formula & method & remark & Φ_Bn [eV] \\
\hline
fcc Rh (100)/skutterudite IrAs3 (100) & ML-r2SCAN+rVV10 with HSE06 band edges & this method failed a lab check & 1.08 \\
cubic PtAl (100)/chalcopyrite ZnSnSb2 (110) & ML-r2SCAN+rVV10 with HSE06 band edges & this method failed a lab check & 0.29 \\
Fd-3m HfMo2(111) on R-3m KNdS2(10-14) & ML-r2SCAN+rVV10 with HSE06 band edges & this method failed a lab check; 4f levels left out & 0.43 \\
bcc Cs (111)/InSe (0001) [P6_3/mmc] & ML-r2SCAN+rVV10 with HSE06 band edges & this method failed a lab check & 0.01 \\
orthorhombic Ni2Ge (101)/cubic KZnF3 (100), lattice match 3 & ML-r2SCAN+rVV10 with HSE06 band edges & this method failed a lab check & 2.95 \\
Fm-3m Al(100) on Fddd RuGa2(111), fit 2 & ML-r2SCAN+rVV10 with HSE06 band edges & this method failed a lab check & 0.73 \\
hexagonal HfB2 (10-11)/rhombohedral RbLaS2 (10-14) & ML-r2SCAN+rVV10 with HSE06 band edges & this method failed a lab check & 0.79 \\
hexagonal LiPd (10-10)/rhombohedral GaF3 (10-11), lattice match 2 & ML-r2SCAN+rVV10 with HSE06 band edges & this method failed a lab check & 0.81 \\
fcc Au (100)/trigonal HfSe2 (0001) & ML-r2SCAN+rVV10 with HSE06 band edges & this method failed a lab check & 0.19 \\
hexagonal Mo2GaC (0001)/orthorhombic Ba3P4 (010) & ML-r2SCAN+rVV10 with HSE06 band edges & this method failed a lab check & 0.45 \\
tetragonal TiH2 (101)/zinc-blende AlSb (110) & ML-r2SCAN+rVV10 with HSE06 band edges & this method failed a lab check & 0.76 \\
P63/mmc Cr2AlC(0001) on F-43m SiC(110) & ML-r2SCAN+rVV10 with HSE06 band edges & this method failed a lab check & 0.53 \\
P63/mmc Co(10-10) on P212121 GeF2(011) & ML-r2SCAN+rVV10 with HSE06 band edges & this method failed a lab check & 2.65 \\
tetragonal WSi2 (001)/orthorhombic ScAlN2 (010) [wurtzite (10-10)] & ML-r2SCAN+rVV10 with HSE06 band edges & this method failed a lab check & 1.50 \\
Pm-3m ZrRh3(110) on Cmcm YBO3(100) & ML-r2SCAN+rVV10 with HSE06 band edges & this method failed a lab check & 3.01 \\
hcp Os (0001)/tetragonal AgGaS2 (110), lattice match 4 & ML-r2SCAN+rVV10 with HSE06 band edges & this method failed a lab check & 0.37 \\